Estimates, from a fitted model

Columns: ML-estimated thermal conductivity [W/(m K)]; ML-estimated volume per atom [Å³]; ML-estimated melting point [K]; ML-estimated modulus of compression [gigapascals]; ML-estimated formation enthalpy [eV per atom]
tetragonal OTiAs (space group I4/mmm): 3.73, 14.12, 1541, 116, -1.9
SnB2Se4: 1.93, 21.0, 948, 31.6, -0.31
CaC2Se2(OF)6: 1.15, 15.16, 442, 12.8, -1.8
cubic AgYbTe2 (space group Fm-3m): 0.82, 28.0, 1323, 50.0, -1.0
Mg(BTe2)2: 3.91, 25.3, 981, 35.1, -0.22
AuGa2Ce: 12.8, 20.7, 1406, 89, -0.68
KRuSb: 4.70, 27.7, 1184, 29.9, -0.31
Ti1.06Hf0.06Ir0.98Sn0.9: 3.86, 18.87, 1772, 158, -0.69
KGe2Sb5Te8S2: 0.51, 30.2, 769, 31.3, -0.28
PdFe2Co: 67, 12.81, 1563, 157, -0.08
Cu2SiO4: 5.4, 10.56, 1477, 96, -1.8
Pb0.95Sn0.05S: 1.56, 26.1, 1288, 52, -0.50
FeCu0.53Ag0.47O2: 4.81, 11.82, 1470, 147, -1.3
monoclinic V2PtS6 (space group C2/m): 12.4, 17.59, 1264, 53, -0.76
AgS2Co: 3.50, 17.19, 1255, 86, -0.39
RbTbCoSe3 (space group Cmcm): 1.11, 27.7, 1402, 28.1, -1.4
V3FeSe6: 2.36, 18.58, 1316, 68, -0.79
Na3Ba3AlAs4: 1.09, 29.3, 1400, 35.0, -1.0
C2S2O2F: 1.87, 15.90, 331, 9.8, -0.64
CoGa2Te4: 2.87, 28.3, 1058, 36.8, -0.38
Lu3Fe5O12: 5.8, 11.62, 1914, 163, -2.6
AgBiTeO: 0.61, 21.3, 1071, 67, -0.60
BaNiSn: 1.70, 27.8, 1236, 43.9, -0.50
Si3As4: 9.1, 22.0, 1142, 52, -0.12